Estimated by a model fitted to DFT

## orthorhombic Ag₂O₃(110) on an orthorhombic Cs₂Se₃(110) substrate
estimated r²SCAN+rVV10 results
work of separation per unit area: 1.4 J/m2